Please note that all values here are machine-learned estimates of the indicated method's results, not actual calculations or measurements. Some random noise has been added.

Note on the centre in SiO2 resulting from the capture of an extra Zn atom between lattice sites by a single Si vacancy: binding energy (separated minus paired, all defects neutral) with ML-predicted HSE06 is 8.05 eV.
We consider Ag(001) on Ta-ended CuAl2-type Ta2B(001) with an amount of B equivalent to 1/4 ML where the two meet (remark: not checked against measurements), for which the ML-predicted r2SCAN relaxed work of separation is 2.83 J/m2.
As for S at a site normally held by Si at an interface site in the Rh2Ge (Co2Si type)/Si(001) stack (remark: an idealized interface), the interface segregation energy (referenced to the dopant inside the semiconductor, negative if the best interface site attracts it) with ML-predicted r2SCAN comes out at -2.3 eV.
Within the ML-predicted r2SCAN approximation, the work of separation for an interface holding 0.56 ML of F between In(101) and baddeleyite-type ZrO2(111) (remark: not checked against measurements) takes the value 1.3 J/m2.
As for rutile-type TiO2(110) covered first with 9.1 atoms of O per square nanometre and then with Pt(111) (remark: this method failed a lab check: a work of adhesion's change between two substrates), the work of adhesion (energy per area to part the interface into relaxed surfaces, leaving the impurity where the energy is lower) with ML-predicted r2SCAN+rVV10 comes out at 0.7 J/m².
Result for the Na interstitial bound to the S3V complex in Si, ML-predicted HSE06 level, interstitial binding energy (relative to the existing neutral cluster and a distant neutral interstitial, positive if bound): 2.8 eV.
Question: For Mo2N(101) (anti-anatase structure) covered first with 11.8 atoms of H per square nanometre and then with Sn(100) (remark: this method has passed no lab check, and failed one on pairs that react), what is the work of separation in ML-predicted r2SCAN+rVV10? Answer: 0.8 J/m2.
For substitutional Fe on the Ge site and Fe at a site normally held by Si in adjacent positions in the SiGe (F-43m) lattice (remark: all defects neutral), ML-predicted HSE06 gives the defect-defect binding energy as 0.82 eV.
For a system consisting of Pt occupying one Si site as a nearest neighbour of Zn on the Si sublattice in SiGe, ordered as zinc blende (the real alloy is random) (remark: all defects neutral), the ML-predicted HSE06 binding energy is 0.4 eV.
